ML estimates for possibly hypothetical materials (not calculations)

Calculations on K2Ba2Pt (space group No. 164) with ML-r2SCAN (remark: without LO-TO splitting) yield an ω_max(Γ) of 124 cm⁻¹.
Calculations on Sr5Mo2O7 (space group No. 2) with ML-r2SCAN (remark: without LO-TO splitting) yield an ω_max(Γ) of 599 cm⁻¹.
With ML-r2SCAN, we obtain for Ba2As2TeO9 (space group P1) (remark: without LO-TO splitting) an ω_max(Γ) of 898 cm⁻¹.
Calculations on SnIrCl5 (space group P21) with ML-r2SCAN (remark: without LO-TO splitting) yield an ω_max(Γ) of 351 cm⁻¹.
Calculations on NaScTe2 (space group No. 12) with ML-r2SCAN (remark: without LO-TO splitting) yield an ω_max(Γ) of 236 cm⁻¹.
Calculations on V12Zn4Cd3Rh2 (space group No. 227) with ML-r2SCAN (remark: without LO-TO splitting) yield an ω_max(Γ) of 314 cm⁻¹.
With ML-r2SCAN, we obtain for CaAu2Ge2 (space group No. 139) (remark: without LO-TO splitting) an ω_max(Γ) of 242 cm⁻¹.
With ML-r2SCANh, we obtain for AgZn2AlTe4 (space group No. 121) (remark: without LO-TO splitting) an ω_max(Γ) of 312 cm⁻¹.
Calculations on BaS7 (space group No. 5) with ML-r2SCAN (remark: without LO-TO splitting) yield an ω_max(Γ) of 505 cm⁻¹.
Calculations on Na2CoGeO4 (space group No. 31) with ML-r2SCAN+U (remark: without LO-TO splitting) yield an ω_max(Γ) of 760 cm⁻¹.
With ML-r2SCAN+rVV10, we obtain for BeZn4Te4Se (space group No. 44) (remark: without LO-TO splitting) an ω_max(Γ) of 462 cm⁻¹.
With ML-r2SCAN+rVV10, we obtain for GeAs2S4 (space group No. 1) (remark: without LO-TO splitting) an ω_max(Γ) of 399 cm⁻¹.